* monoclinic ZrSnGe2O7 (C2, no. 5): ML-HSE06 estimated direct gap Eg,dir with spin-orbit coupling included 4.04 eV